Estimated by a model fitted to DFT

Calculations on La(i) carrying total charge +3 in orthorhombic YF3 with surrogate HSE06 yield a migration enthalpy of 1.96 eV.
With estimated HSE06, we obtain for Mn interstitial carrying total charge +1 in HfO2 (P21/c) (monoclinic) a long-range migration barrier of 3.1 eV.